Estimates, from a fitted model

Each compound, then its ML-estimated thermal conductivity [W/(m K)]
SrFPbErS3 is 1.1
KAgTe is 1.0
LaCaYbFeO6 is 2.7
Co0.4Fe0.6As2.92 is 5.4
KAg5Se3 is 0.25
NaYTe2 is 2.0
MgCd2P2 is 2.3
MnGaSe is 7.5
YbTmSe3 is 1.2
NbCu3Se0.18S3.82 is 3.5
As2Mn2.2Te6Zn0.8 is 1.0
Bi1.9Pr0.1Te3 is 1.1
Ho(GaS2)3 is 1.3
Cs0.9Nd0.1AsH2O4 is 1.2
LuAl3La4O12 is 4.0
Cu3NbS3.64Se0.36 is 3.0
Ba6Re2OC6 is 1.4
Zn0.47Sr0.53F2 is 2.0
KRhSb2 is 7.9
Be2In2GeS3 is 4.0
AgGa5Se8 is 1.6
Be10SnSb6P2 is 7.7
Ca2YbBi2 is 1.6
Y0.995Nd0.005PO4 is 10